Estimates, from a fitted model

Table. ML-estimated band gap [eV].
MnRb₄As₂S₈ 2.1
NaS3 2.4
Te₁.₇Ce₀.₃P₂O₉ 3.5
Ce₄Se₃S₄ (Amm2) 1.3
YCsSe₃O₈ 4.6
CaZrO₀.₁S₂.₉ 2.2
rubidium zirconium molybdenum oxide (RbZr₀.₂₈Mo₁.₇₂O₆) 3.2
K2ZrBr2Cl4 3.7